Estimated by a model fitted to DFT

Compound, Space group, System, Theory, Binding energy (positive if they attract) (Fermi level at the host's own trapped hole's level) [eV]
monoclinic HfO2, P21/c, single Be atom replacing Hf paired with Be occupying one Hf site at nearest-neighbour distance, ML-estimated HSE06, 0.82